Rough figures, taken from calculations and perturbed at random

Calculations on F on O's site next to W on In's site in InGaZnO4 (space group P2/m) (an ordered alloy) with approximate HSE06 (remark: F_O–W_In(+4) may not be converged) yield a (+4/+3) CTL above the VBM of 1.98 eV.